Estimated by a model fitted to DFT

- Ho(0001) [P6<sub>3</sub>/mmc] on a NiSb(0001) [P6<sub>3</sub>/mmc] substrate: ML-estimated r2SCAN+rVV10 interfacial work of separation 3.64 J m⁻²
- LaBi(100) [Fm-3m] on a Po(100) [Pm-3m] substrate: ML-estimated r2SCAN+rVV10 interfacial work of separation 0.83 J m⁻²
- Rh(100) [Fm-3m] on a K(110) [Im-3m] substrate: ML-estimated r2SCAN+rVV10 interfacial work of separation 1.34 J m⁻²
- ZrC(001)–Be(0001) interface: ML-estimated r2SCAN+rVV10 (remark: this method has passed no lab check, and failed one on pairs that react) interfacial work of separation 2.3 J m⁻²
- Fm-3m NbC(100) on I23 Bi12SiO20(100): ML-estimated r2SCAN+rVV10 (remark: this method failed a lab check: work of separation) interfacial work of separation 1.39 J m⁻²
- WB<sub>2</sub>(0001) [P6<sub>3</sub>/mmc] on an YH<sub>2</sub>(111) [Fm-3m] substrate: ML-estimated r2SCAN+rVV10 interfacial work of separation 2.67 J m⁻²
- Ni<sub>3</sub>Si(110) [Pm-3m] on a Rb<sub>2</sub>Te(110) [Fm-3m] substrate: ML-estimated r2SCAN+rVV10 (remark: this method failed a lab check: work of separation) interfacial work of separation 1.17 J m⁻²
- C(0001) [P6<sub>3</sub>/mmc] on a Pm(0001) [P6<sub>3</sub>/mmc] substrate: ML-estimated r2SCAN+rVV10 interfacial work of separation 0.49 J m⁻²
- ZrSe<sub>3</sub>(001) [P2<sub>1</sub>/m] on a Pb<sub>2</sub>OClF(111) [Cmme] substrate: ML-estimated r2SCAN+rVV10 interfacial work of separation 0.3 J m⁻²
- BaNb<sub>4</sub>O<sub>6</sub>(001) [P4/mmm] on a ZnTe(100) [F-43m] substrate: ML-estimated r2SCAN+rVV10 (remark: this method failed a lab check: work of separation) interfacial work of separation 1.07 J m⁻²
- Rh<sub>2</sub>P(110) [Fm-3m] on a ScPdSb(110) [F-43m] substrate: ML-estimated r2SCAN+rVV10 (remark: this method failed a lab check: work of separation) interfacial work of separation 2.46 J m⁻²
- TiSe(10-10) [P6<sub>3</sub>/mmc] on a TbMg(100) [Pm-3m] substrate: ML-estimated r2SCAN+rVV10 interfacial work of separation 2.07 J m⁻²
- BaH<sub>2</sub>(100) [Pnma] on a CaS(100) [Fm-3m] substrate: ML-estimated r2SCAN+rVV10 interfacial work of separation 1.07 J m⁻²
- Hf<sub>3</sub>AlN(010) [Cmcm] on a LaGaO<sub>3</sub>(100) [Pnma] substrate: ML-estimated r2SCAN+rVV10 (remark: this method failed a lab check: work of separation) interfacial work of separation 3.02 J m⁻²
- TlCl(100) [Pm-3m] on a MnF<sub>2</sub>(110) [P4<sub>2</sub>/mnm] substrate: ML-estimated r2SCAN+rVV10 interfacial work of separation 0.25 J m⁻²
- Cmcm Hf3AlN(001) on Pm-3m CoGa(110): ML-estimated r2SCAN+rVV10 interfacial work of separation 3.28 J m⁻²
- PtSb(10-10) [P6<sub>3</sub>/mmc] on an InGaAs<sub>2</sub>(001) [P-4m2] [zincblende (100)] substrate: ML-estimated r2SCAN+rVV10 (remark: this method failed a lab check: work of separation) interfacial work of separation 0.68 J m⁻²
- KYS<sub>2</sub>(0001) [R-3m] on a K<sub>2</sub>O(111) [Fm-3m] substrate: ML-estimated r2SCAN+rVV10 interfacial work of separation 0.79 J m⁻²
- Cr(100) [Im-3m] on a Bi<sub>2</sub>O<sub>3</sub>(010) [P2<sub>1</sub>/c] substrate: ML-estimated r2SCAN+rVV10 (remark: this method failed a lab check: work of separation) interfacial work of separation 1.29 J m⁻²
- Ta<sub>2</sub>Se<sub>3</sub>(10-1) [P2<sub>1</sub>/m] on a TiTe<sub>2</sub>(0001) [P-3m1] substrate: ML-estimated r2SCAN+rVV10 interfacial work of separation 0.32 J m⁻²
- Pt(111) on C-ended Ti3AlC(111) (antiperovskite structure): ML-estimated r2SCAN+rVV10 (remark: this method has passed no lab check, and failed one on pairs that react) interfacial work of separation 5.23 J m⁻²
- Os(10-10) [P6<sub>3</sub>/mmc] on an AlGaAs<sub>2</sub>(112) [P-4m2] [zincblende (110)] substrate: ML-estimated r2SCAN+rVV10 (remark: this method failed a lab check: work of separation) interfacial work of separation 2.67 J m⁻²
- MgAl<sub>2</sub>O<sub>4</sub>(100) [Fd-3m] on an AgGaS<sub>2</sub>(101) [I-42d] substrate: ML-estimated r2SCAN+rVV10 interfacial work of separation 1.72 J m⁻²
- MgSe<sub>2</sub>(100) [Pa-3] on a CaPtO<sub>3</sub>(011) [Cmcm] substrate: ML-estimated r2SCAN+rVV10 interfacial work of separation 1.32 J m⁻²